Surrogate-model predictions

beta-trisilicon tetranitride, nearest-neighbor Be_Si–Hf_Si pair; ML-predicted HSE06; complex binding energy for (Be_Si-Hf_Si)^{0} from Be_Si^{0} + Hf_Si^{0} (positive means attraction): 0.71 eV
hexagonal boron nitride, nearest-neighbor Be_B–Ga_B pair; ML-HSE06; complex binding energy for (Be_B-Ga_B)^{-1} from Be_B^{-1} + Ga_B^{0} (positive means attraction): -0.05 eV
diamond cubic Si (space group Fd-3m), Au on Si's site next to interstitial Cl; surrogate HSE06 (remark: shallow levels aren't counted); trap level Et − Ev (+2/+1): 0.01 eV
4H-carborundum, nearest-neighbor Fe_Si–Sc_Si pair; estimated HSE06; complex binding energy for (Fe_Si-Sc_Si)^{+1} from Fe_Si^{+1} + Sc_Si^{0} (positive means attraction): 0.53 eV